Surrogate-model predictions for possibly hypothetical materials (not simulated directly):

Crystal & Space group & Method & Direct absorption coefficient at 589 nm [per μm] \\
\hline
Co$_{12}$F$_{13}$NO$_6$ & P-1 & ML-r2SCAN+rVV10 shifted to the HSE06 gap & 0 \\